Machine-learning estimates, not calculations

Calculations on a film of monoclinic Ni3Sn4(100) on orthorhombic CoB(210) with ML-estimated r²SCAN+rVV10 yield a work of separation of 3.09 J/m^2. With ML-estimated r²SCAN+rVV10, we obtain for Cmme Pb2OClF(111) on P-3m1 AgScSe2(10-10) a work of separation of 1.05 J/m^2. With ML-estimated r²SCAN+rVV10, we obtain for Co(0001) on top of RuO2(100) (remark: this method has passed no lab check, and failed one on pairs that react) a work of separation of 3.08 J/m^2. With ML-estimated r²SCAN+rVV10, we obtain for a film of cubic ZrRh3(111) on cubic CdTe(111)B (remark: this method failed a lab check: work of separation) a work of separation of 2.09 J/m^2. With ML-estimated r²SCAN+rVV10, we obtain for a film of cubic TiRu(100) on tetragonal Hf2Si(211) a work of separation of 5.17 J/m^2. With ML-estimated r²SCAN+rVV10, we obtain for P4/mmm TiAlN2(001) [rock salt (100)] on P42/mnm SnO2(110) (remark: this method failed a lab check: work of separation) a work of separation of 2.55 J/m^2. Calculations on a film of cubic Ta(110) on cubic AuZn(100) with ML-estimated r²SCAN+rVV10 yield a work of separation of 3.62 J/m^2. Calculations on Pm-3m Pd3Sn(110) on P4/mmm SrNb4O6(001) with ML-estimated r²SCAN+rVV10 yield a work of separation of 1.63 J/m^2. Calculations on a film of cubic Ag(100) on cubic Mo3Si(100) with ML-estimated r²SCAN+rVV10 yield a work of separation of 2.55 J/m^2. With ML-estimated r²SCAN+rVV10, we obtain for a film of tetragonal Mo2N(100) on cubic CaF2(111) (remark: this method failed a lab check: work of separation) a work of separation of 0.52 J/m^2. Calculations on a film of orthorhombic HfSi2(010) on SiC(110) (F-43m) with ML-estimated r²SCAN+rVV10 (remark: this method failed a lab check: work of separation) yield a work of separation of 2.86 J/m^2. With ML-estimated r²SCAN+rVV10, we obtain for a film of cubic BP(110) on orthorhombic RuSb2(101) a work of separation of 1.52 J/m^2. Calculations on a film of cubic HfN(100) on hexagonal Os(10-10) with ML-estimated r²SCAN+rVV10 yield a work of separation of 4.11 J/m^2. With ML-estimated r²SCAN+rVV10, we obtain for a film of cubic BaF2(111) on cubic TlCl(110) a work of separation of 0.39 J/m^2. With ML-estimated r²SCAN+rVV10, we obtain for a film of cubic TiC(100) on tetragonal Ta4N5(001) a work of separation of 4.42 J/m^2. With ML-estimated r²SCAN+rVV10, we obtain for a film of orthorhombic NiB(111) on orthorhombic Ca2Si(001) (remark: this method failed a lab check: work of separation) a work of separation of 2.01 J/m^2.